Estimated by a model fitted to DFT

Compound	Functional	Remark	Work of separation [J/m²]
P63/mmc Al5C3N(0001) on Cmcm BaPdS2(110)	ML-estimated r²SCAN+rVV10	-	0.66
film of Ce(001) on Si-terminated CoSi(111) (FeSi structure)	ML-estimated r²SCAN+rVV10	this method has passed no lab check, and failed one on pairs that react	3.78
Lu₂Ti₂O₇(110) (Fd-3m) covered by Mo₃Si(110) (Pm-3n)	ML-estimated r²SCAN+rVV10	this method failed a lab check: work of separation	1.74
PbS(100) (Fm-3m) covered by Ti₃SiC₂(10-12) (P6₃/mmc)	ML-estimated r²SCAN+rVV10	this method failed a lab check: work of separation	1.01
LiZn(111) (Fd-3m) covered by Pt₃Ge₂(001) (Pnma)	ML-estimated r²SCAN+rVV10	-	2.04
MgMoN₂(10-12) (P6₃/mmc) covered by VB(010) (Cmcm)	ML-estimated r²SCAN+rVV10	this method failed a lab check: work of separation	5.09
SnSb₂Te₄(0001) (R-3m) covered by SiTe₂(0001) (P-3m1)	ML-estimated r²SCAN+rVV10	this method failed a lab check: work of separation	0.23
PrCd(111) (Pm-3m) covered by Pt(100) (Fm-3m)	ML-estimated r²SCAN+rVV10	-	4.31